Surrogate-model predictions

ML-estimated r2SCAN+rVV10 predicts that P-6m2 ZrTe(10-11) on C2/m AlNbO4(110) (remark: this method failed a lab check: work of separation) has a separation work of 1.6 J/m².
ML-estimated r2SCAN+rVV10 gives the Si-ended A15-type Mo$_3$Si(110)–Nb(110) interface (remark: this method has passed no lab check, and failed one on pairs that react) an ideal work of separation (W$_{sep}$) of 4.1 J/m².
ML-estimated r2SCAN+rVV10 predicts that rhombohedral Y$_2$C(0001)/cubic TmMg(110) has a separation work of 1.9 J/m².
ML-estimated r2SCAN+rVV10 gives Pm-3m MgAu(110) on Cmcm CaAg(001) a separation work of 1.7 J/m².
ML-estimated r2SCAN+rVV10 predicts that cubic NbO(100)/CsCl-type HoMg(100) has a separation work of 2.9 J/m².
ML-estimated r2SCAN+rVV10 predicts that Pm-3m ThRh3(110) on Fd-3m Bi2Ru2O7(110) has a separation work of 3.7 J/m².
ML-estimated r2SCAN+rVV10 gives hexagonal AuSn(0001)/tetragonal Nb$_5$Te$_4$(110) a separation work of 1.1 J/m².
ML-estimated r2SCAN+rVV10 gives P63/mmc RhTe(10-10) on P21/m TaSe3(001) a separation work of 0.4 J/m².
ML-estimated r2SCAN+rVV10 gives Fm-3m Au(100) on Fddd Ag2SeO4(001) (remark: this method failed a lab check: work of separation) a separation work of 1 J/m².
ML-estimated r2SCAN+rVV10 gives hexagonal MoTe$_2$(0001)/orthorhombic La$_4$O$_4$Se$_3$(110) a separation work of 0.4 J/m².
ML-estimated r2SCAN+rVV10 gives orthorhombic CoB(210)/body-centered cubic Li(100) a separation work of 2.4 J/m².
ML-estimated r2SCAN+rVV10 predicts that orthorhombic ScGe$_2$(010)/cubic Si(111) (remark: this method failed a lab check: work of separation) has a separation work of 2.4 J/m².
ML-estimated r2SCAN+rVV10 predicts that D019 Ti$_3$Al(10$\bar{1}$0)/hexagonal Dy(10$\bar{1}$0) has a separation work of 2.9 J/m².
ML-estimated r2SCAN+rVV10 gives CuPd(110) on Mo2B(101) (CuAl2 structure) (remark: this method has passed no lab check, and failed one on pairs that react) an ideal work of separation (W$_{sep}$) of 4.1 J/m².
ML-estimated r2SCAN+rVV10 gives cubic Ir(110)/cubic ZnS(111)A (remark: this method failed a lab check: work of separation) a separation work of 2 J/m².
ML-estimated r2SCAN+rVV10 predicts that tetragonal Ti$_4$O$_5$(100)/inverse perovskite Ti$_3$InN(100) has a separation work of 3 J/m².
ML-estimated r2SCAN+rVV10 gives hexagonal Nb$_3$S$_4$(10$\bar{1}$0)/trigonal CaZn$_2$P$_2$(0001) (remark: this method failed a lab check: work of separation) a separation work of 1.1 J/m².
ML-estimated r2SCAN+rVV10 gives inverse perovskite Ti$_3$AlN(100)/face-centered cubic Al(110) a separation work of 2.3 J/m².
ML-estimated r2SCAN+rVV10 gives rock-salt NbN(100)/cubic CsHgF$_3$(110) (remark: this method failed a lab check: work of separation) a separation work of 2.3 J/m².
ML-estimated r2SCAN+rVV10 predicts that Fm-3m Co2MnSi(111) on Im-3m Na(110) has a separation work of 1.6 J/m².
ML-estimated r2SCAN+rVV10 predicts that tetragonal Ni$_2$B(110)/cubic CaSe(100) (remark: this method failed a lab check: work of separation) has a separation work of 1.4 J/m².
ML-estimated r2SCAN+rVV10 gives the Ru-ended caesium chloride-type RuSi(111)–Be(0001) interface (remark: this method has passed no lab check, and failed one on pairs that react) an ideal work of separation (W$_{sep}$) of 3.8 J/m².
ML-estimated r2SCAN+rVV10 gives Pnma Cr3C2(101) on P63/mmc V2AlC(10-10) a separation work of 4.8 J/m².
ML-estimated r2SCAN+rVV10 gives antifluorite Rh$_2$P(100)/orthorhombic NiSi(001) a separation work of 4.8 J/m².